Task: estimate the ML-r²SCAN with HSE06's shift result for amorphous Ta45Ga45P10 oxide (remark: a learned potential made the glass; this method failed a lab check).
Answer: estimated Tauc bandgap E_g 4.95 eV

Q: What does ML-r²SCAN with HSE06's shift give for amorphous Si65Hf35 oxide (remark: a learned potential made the glass; this method failed a lab check)?
A: The estimated Tauc bandgap E_g is 6.20 eV.

Q: What does ML-r²SCAN with HSE06's shift give for glassy Mg0.72Ta0.28Ox (remark: a learned potential made the glass; this method failed a lab check)?
A: The estimated Tauc bandgap E_g is 5.05 eV.

Task: estimate the ML-r²SCAN with HSE06's shift result for amorphous Nb34Ge28Ta20Zr18 oxide (remark: a learned potential made the glass; this method failed a lab check).
Answer: estimated Tauc bandgap E_g 4.51 eV